{"formula": "cadmium pyroniobate", "sg": "No. 74", "xc": "ML-r²SCAN + spin-orbit coupling", "α (VB spin splitting) [eV Å]": 0.0000}
{"formula": "Mg₅Sn₃S₁₀", "sg": "No. 2", "xc": "ML-r2SCAN", "electronic band gap at the r2SCAN level without SOC [eV]": 1.44}